Approximate values from a learned model for possibly hypothetical materials.

When rhombohedral perovskite LaCuO$_{3}$(01$\bar{1}$2) deposited on tetragonal LiOH(001) is calculated with ML-r2SCAN+rVV10, the d$_{min}$ (film–substrate) is 1.62 angstrom.

We ran ML-r2SCAN+rVV10 on amorphous Al51Ta30Hf19 oxide (remark: a learned potential made the glass) and found that its ⟨CN_cation⟩ is 5.31.

We ran ML-r2SCAN on Cu$_{3}$PdAl$_{2}$ in Pca2$_{1}$ and found that its Poisson coefficient is 0.344.

When Ca$_{4}$Au$_{5}$Al in P4/mmm is calculated with ML-r2SCAN, the ε$_{2}$^inter(1.25 eV) is 12.9.

We ran ML-r2SCAN on BaThO3 in Pm-3m and found that its r2SCAN band gap without spin-orbit coupling is 3.93 eV.

We ran ML-r2SCAN+rVV10 on Sc$_{4}$CuTe$_{3}$ in Cmmm and found that its elastic stiffness constant C$_{66}$ is 26.8 GPa.

We ran ML-r2SCAN on Fr$_{10}$Zn$_{3}$Cd$_{2}$Se$_{10}$ in Pa$\bar{3}$ and found that its Frohlich coupling strength for holes is 5.9.

We ran ML-r2SCAN on CaHf6Bi2Sb8Pd17 in Pm and found that its ρ × λ (worst axis) is 90 ×10⁻¹⁶ Ω m².

When Sr$_{2}$AuFeO$_{5}$ in Cmc2$_{1}$ (for T = 300 K) is calculated with ML-r2SCAN+U, the κ$_{ph}$ is 3.60 W/mK.

When HfV$_{5}$C$_{3}$ in C2/m is calculated with ML-r2SCAN, the reflectance at 650 nm is 52.7 %.

When Sr$_{3}$Ca$_{2}$O$_{6}$ in Imm2 is calculated with ML-r2SCAN, the m$_{h}$* (DOS) is 4.1 m_0.

We ran ML-r2SCAN on RbY2NbO6 in C2/m and found that its highest LO phonon frequency at Γ is 833 cm-1.

When K$_{2}$SnI$_{4}$ in Cmmm is calculated with ML-r2SCAN+rVV10 and r2SCAN, the electron polaron binding energy is 62 meV.

When Pd$_{8}$Au$_{2}$P in C2/m is calculated with ML-r2SCAN, the elastic anisotropy (universal index) is 1.66.

We ran ML-r2SCAN on CaTi$_{2}$Ni$_{2}$Si$_{7}$ in R$\bar{3}$m and found that its free-carrier plasma energy without interband screening is 2.80 eV.

When SrFeTe$_{2}$ in R$\bar{3}$m is calculated with ML-r2SCAN+rVV10, the Poisson coefficient is 0.271.